{"compound": "PdAgPtGa", "space_group": "F-43m, cubic", "method": "ML-r2SCAN", "compressional wave velocity [km/s]": 3.93}
{"compound": "AgMg2SnSe4", "space_group": "I-42m, tetragonal", "method": "ML-r2SCAN+rVV10", "compressional wave velocity [km/s]": 3.48}
{"compound": "Y8PtAg2", "space_group": "C2/m, monoclinic", "method": "ML-r2SCAN", "compressional wave velocity [km/s]": 3.81}
{"compound": "Al5Zn3Ga2Co3Ge5", "space_group": "P3m1, trigonal", "method": "ML-r2SCAN", "compressional wave velocity [km/s]": 5.57}
{"compound": "La14YO", "space_group": "P4/mmm, tetragonal", "method": "ML-r2SCAN", "compressional wave velocity [km/s]": 2.88}
{"compound": "Ga3Sn2", "space_group": "R-3m, rhombohedral", "method": "ML-r2SCAN", "compressional wave velocity [km/s]": 3.41}
{"compound": "LaIn2Sn2", "space_group": "R3m, rhombohedral", "method": "ML-r2SCAN", "compressional wave velocity [km/s]": 3.29}
{"compound": "Y10Sc2Ta4Cu3W", "space_group": "P31m, trigonal", "method": "ML-r2SCAN", "compressional wave velocity [km/s]": 4.02}
{"compound": "ScMo", "space_group": "P4/nmm, tetragonal", "method": "ML-r2SCAN", "compressional wave velocity [km/s]": 5.48}
{"compound": "ordered Na2Si0.5Sn0.5Se3", "space_group": "Cm, monoclinic", "method": "ML-r2SCAN", "compressional wave velocity [km/s]": 3.02}
{"compound": "Y3RhSi3", "space_group": "Imm2, orthorhombic", "method": "ML-r2SCAN", "compressional wave velocity [km/s]": 5.87}
{"compound": "Cr2FeZn", "space_group": "Immm", "method": "ML-r2SCAN", "compressional wave velocity [km/s]": 5.41}